These calculated values have been blurred a little, so none is exact

compound; symmetry; system; method; remark; result
HfZrO4; Pc; F on O's site next to Ta on Hf's site, an ordered alloy; approximate HSE06; -; transition level above valence band (+1/-2) 4.7 eV
beta-Ga2O3; C2/m, #12; Ca-In pair (Ca_Ga–In_Ga); approximate HSE06; -; binding energy (positive if they attract) (Ca_Ga(-1) + In_Ga(0) → Ca_Ga–In_Ga(-1)) -0.27 eV
diamond (C); -; B-P pair (B_C–P_C); approximate HSE06; -; binding energy (positive if they attract) (between neutral defects) 5.76 eV
zincblende GaSb; -; migration of the Pd interstitial, q=0; approximate r2SCAN; -; migration barrier (in all three dimensions) 0.17 eV
C-type Y2O3; -; Ge-Ge pair (Ge_Y–Ge_Y); approximate HSE06; "some electrons of Ge_Y–Ge_Y(-4) may be the host's own; the host may rearrange around Ge_Y–Ge_Y(-4); some electrons of Ge_Y(-2) may be the host's own"; binding energy (positive if they attract) (Ge_Y(-2) + Ge_Y(-2) → Ge_Y–Ge_Y(-4)) -0.09 eV
wurtzite AlN; P6_3mc, #186; B-Ca pair (B_Al–Ca_Al); approximate HSE06; -; binding energy (positive if they attract) (B_Al(0) + Ca_Al(-1) → B_Al–Ca_Al(-1)) 0.43 eV
diamond cubic Si; Fd-3m, #227; C-H pair (C_i–H_i); approximate HSE06; -; binding energy (positive if they attract) (Fermi level at the valence band's top) 2.33 eV
monoclinic HfO2; -; Nb-N pair (Nb_Hf–N_i); approximate HSE06; "Nb_Hf–N_i can rearrange into a lower defect; N_i can rearrange into a lower defect"; binding energy (positive if they attract) (Nb_Hf(+1) + N_i(-1) → Nb_Hf–N_i(0)) 0.5 eV